# ML estimates for materials that may not exist (not calculations)

formula  symmetry  functional  estimated E$_{gap}$ [eV]
Sr$_2$ScO$_3$F  I4mm, #107  ML-r2SCAN+U  4.25
intermetallic Ti$_3$ZrZn$_4$  P$\bar{3}$1c, #163  ML-DFT (r2SCAN)  0.00